Surrogate-model predictions

- β-Ga2O3 (C2/m), La on Ga's site next to interstitial F: ML-HSE06 hybrid DFT pair binding energy (La_Ga⁰ + Fᵢ⁻¹ → (La_Ga-Fᵢ)⁻¹, positive if bound) 0.74 eV
- diamond-cubic Ge (Fd-3m), Ru on Ge's site next to Te on Ge's site: ML-estimated HSE06 hybrid DFT (remark: shallow levels aren't counted) donor level (+1/0) above Ev 0.67 eV
- corundum (aluminum oxide), lithium–lithium defect pair (LiAl–LiAl): estimated HSE06 hybrid DFT pair binding energy (Li_Al⁰ + Li_Al⁰ → (Li_Al-Li_Al)⁰, positive if bound) 1.42 eV
- BN (F-43m), Zn on B's site next to a vacancy of N: surrogate HSE06 hybrid DFT (remark: shallow levels aren't counted) double acceptor level (-1/-2) above Ev 5.23 eV
- 4H-silicon carbide (P6₃mc, #186), germanium–scandium defect pair (GeSi–ScC): ML-predicted HSE06 hybrid DFT (remark: shallow levels aren't counted) double donor level (+2/+1) above Ev 0.6 eV
- GeO2 (P42/mnm), N migration by the interstitial mechanism, rutile, charge -3: ML-HSE06 hybrid DFT migration barrier 1.72 eV
- CaF₂ (calcium fluoride) (Fm-3m, #225), chromium–sodium defect pair (Crᵢ–Naᵢ): ML-estimated HSE06 hybrid DFT pair binding energy (Crᵢ⁻¹ + Naᵢ⁰ → (Crᵢ-Naᵢ)⁻¹, positive if bound) 0.59 eV
- Si (silicon), arsenic–cobalt defect pair (As_Si–Coᵢ): ML-predicted HSE06 hybrid DFT pair binding energy (Fermi level at the conduction band minimum, positive if bound) 0.22 eV
- ZnO (zinc oxide), cadmium–strontium defect pair (CdZn–SrZn): ML-HSE06 hybrid DFT pair binding energy (Cd_Zn⁰ + Sr_Zn⁰ → (Cd_Zn-Sr_Zn)⁰, positive if bound) -0.01 eV
- cubic Y2O3 (Ia-3), Se on O's site next to interstitial F: estimated HSE06 hybrid DFT (remark: shallow levels aren't counted) double donor level (+2/+1) below Ec 4.59 eV
- CdTe (cadmium telluride), molybdenum diffusing interstitially, q = +1: ML-estimated r2SCAN meta-GGA migration barrier 0.78 eV
- monoclinic ZrO2 (P21/c), K on Zr's site next to N on O's site: ML-estimated HSE06 hybrid DFT (remark: shallow levels aren't counted) double acceptor level (-1/-2) above Ev 2.75 eV
- monoclinic hafnia (P2₁/c, #14), defect pair of nickel in an interstitial position and vanadium in an interstitial position: ML-estimated HSE06 hybrid DFT pair binding energy (neutral defects, positive if bound) 0.53 eV
- rutile TiO2 (P42/mnm), Cl on O's site next to Mg on Ti's site: ML-estimated HSE06 hybrid DFT (remark: shallow levels aren't counted) transition level (+3/+1) above Ev 0.47 eV
- InP (F-43m), N migration by the interstitial mechanism, zinc-blende, charge +2: surrogate r2SCAN meta-GGA migration barrier 1.62 eV
- HfZrO₄ (HZO) (Pc, #7), carbon–lithium defect pair (Cᵢ–Liᵢ), alloy with ordered site occupancy: ML-HSE06 hybrid DFT pair binding energy (neutral defects, positive if bound) 2.1 eV